Rough figures, taken from calculations and perturbed at random.

At the approximate DFT-HSE06 level, the binding energy of the complex (positive if bound) for neutral defects for the Si–Si complex (Si_As–Si_Ga) in gallium monoarsenide (GaAs) is 2.15 eV.
Q: What is the approximate DFT-HSE06 binding energy of the complex (positive if bound) for neutral defects for the vacancy–H complex (Vac_Mo–H_i) in 2H-moly disulfide (P6_3/mmc)? A: about 2.67 eV.
Approximate DFT-HSE06 | the Si–H complex (Si_Ge–H_i) in rutile germanium(IV) oxide | binding energy of the complex (positive if bound) for neutral defects | about -0.44 eV
Result for the N–Zr complex (N_O–Zr_Si) in alpha-quartz silicon(IV) oxide (P3_221), approximate DFT-HSE06 level, binding energy of the complex (positive if bound) for neutral defects: about -0.69 eV.
When the Mg–vacancy complex (Mg_B–Vac_N) in boron nitride (BN) (F-43m) (remark: v_N can rearrange into a lower defect) is treated with approximate DFT-HSE06, the binding energy of the complex (positive if bound) for neutral defects is 7.35 eV.
Estimated binding energy of the complex (positive if bound) for neutral defects for an oxygen divacancy (Vac_O–Vac_O) in monoclinic zirconium(IV) oxide (P2_1/c) (approximate DFT-HSE06): 0.07 eV.
When the Al–Ca complex (Al_Zr–Ca_Zr) in m-zirconium(IV) oxide (remark: the host may rearrange around Al_Zr–Ca_Zr(0); the host may rearrange around Ca_Zr(0)) is treated with approximate DFT-HSE06, the binding energy of the complex (positive if bound) for neutral defects is about 0.9 eV.
